ZnFe₂S₄ (Fmm2), 300 K; ML-r²SCAN; isotopically pure lattice thermal conductivity: 6.4 W/(m K)
Ba4Te3S (P21/c), at 300 K; ML-r²SCAN+rVV10; isotopically pure lattice thermal conductivity: 2.48 W/(m K)
AlSb (F-43m); ML-r²SCAN+rVV10; mean lattice thermal conductivity with one isotope of each element at 300 K by the Boltzmann equation in r2SCAN: 61 W/(m K)
ordered Cs₀.₇₅K₂.₂₅Sr₂PaSe₆ (C2); ML-r²SCAN+rVV10; mean lattice thermal conductivity with one isotope of each element at 300 K by the Boltzmann equation in r2SCAN: 0.97 W/(m K)
AgCdInSe₃ (Cm), 300 K; ML-r²SCAN; isotopically pure lattice thermal conductivity: 0.98 W/(m K)
Y6FeGe2S14 (P3), at 300 K; ML-r²SCAN; isotopically pure lattice thermal conductivity: 1.18 W/(m K)
SrZnTeO₆ (P312), 300 K; ML-r²SCAN+U; isotopically pure lattice thermal conductivity: 4.8 W/(m K)
Ba₂SrCuMn₂F₁₄ (C2/c), 300 K; ML-r²SCAN+U; isotopically pure lattice thermal conductivity: 1.08 W/(m K)
ordered Hf₀.₅Zr₀.₅I₄ (P2), 300 K; ML-r²SCAN; isotopically pure lattice thermal conductivity: 0.37 W/(m K)
Ga8SiGe2Bi4O24 (P1); ML-r²SCAN; mean lattice thermal conductivity with one isotope of each element at 300 K by the Boltzmann equation in r2SCAN: 1.84 W/(m K)
Na3La2US6 (C2/m); ML-r²SCAN+rVV10; mean lattice thermal conductivity with one isotope of each element at 300 K by the Boltzmann equation in r2SCAN: 2.98 W/(m K)
ordered Ba₀.₅Sr₀.₅Sb (P6̄2m), 300 K; ML-r²SCAN+rVV10; isotopically pure lattice thermal conductivity: 2.33 W/(m K)